Properties predicted by machine learning for real and hypothetical materials (not calculations).

ML-r2SCAN meta-GGA predicts that CdInGaCu2SiTe9 in P-1 has an electronic part of the relative permittivity (ε$_{el}$) of 11.5.
ML-HSE06, on the structure from r2SCAN+U gives lithium gallium iron oxide (Li$_{16}$GaFeO$_{12}$) in C2 an electronic part of the relative permittivity (ε$_{el}$) of 3.27.
ML-r2SCAN meta-GGA gives C$_{36}$H$_{42}$Cr in C2 an electronic part of the relative permittivity (ε$_{el}$) of 2.91.
ML-r2SCAN meta-GGA predicts that Br$_{3}$Cl$_{3}$INb$_{3}$O in P$\bar{3}$m1 has an ion-clamped dielectric constant (r²SCAN) of 5.78.
ML-HSE06 hybrid DFT predicts that barium scandium gallium oxide (Ba$_{2}$ScGaO$_{5}$) in Imma has an electronic part of the relative permittivity (ε$_{el}$) of 3.75.
ML-r2SCAN meta-GGA predicts that BNSSr in P2$_{1}$/c has an electronic part of the relative permittivity (ε$_{el}$) of 4.02.
ML-r2SCAN and HSE06 predicts that As$_{2}$NiO$_{6}$ in C2/m has an electronic part of the relative permittivity (ε$_{el}$) of 3.80.
ML-r2SCAN and r2SCAN+rVV10 gives strontium magnesium oxide (SrMg$_{4}$O$_{5}$) in R$\bar{3}$m an electronic part of the relative permittivity (ε$_{el}$) of 3.29.
ML-r2SCAN meta-GGA gives AsBaNNaNbO$_{5}$ in R3 an ion-clamped dielectric constant (r²SCAN) of 3.87.
ML-r2SCAN meta-GGA gives P$_{2}$SiSr in I$\bar{4}$2d an electronic part of the relative permittivity (ε$_{el}$) of 8.5.
ML-r2SCAN+U and HSE06 gives CuFLiNaO$_{4}$Sb in P2$_{1}$/c an electronic part of the relative permittivity (ε$_{el}$) of 3.25.
ML-HSE06 hybrid DFT gives Nb$_{2}$O$_{3}$Se$_{3}$Sr in Pc an electronic part of the relative permittivity (ε$_{el}$) of 7.56.